The ML-estimated Young's modulus of Ti₄N₅ at room temperature is 384 gigapascals.